# Neural-network predictions for real and hypothetical materials (not simulated directly)

With ML-r2SCAN+rVV10, we obtain for amorphous Ti0.47Ge0.3La0.23O1.89 (remark: a learned potential made the glass) a ρ of 4.7 g/cm3.
Calculations on SrInCoO6 (P-31c) with ML-DFT (r2SCAN) yield a B0 of 103 GPa.
With ML-hybrid DFT (HSE06), we obtain for ScAs3S6 (P-1) an estimated bandgap energy of 1.9 eV.
With ML-DFT (r2SCAN), we obtain for a neutral B vacancy in OB3 (Imma) (B-rich growth conditions) a defect formation enthalpy ΔHf of 3.3 eV.